Neural-network predictions for real and hypothetical materials (not first-principles results).

- trigonal Cs<sub>3</sub>TlCr<sub>2</sub>O<sub>8</sub> (P-3m1): ML-r2SCAN shifted to the HSE06 gap birefringence Δn at 589 nm 0.037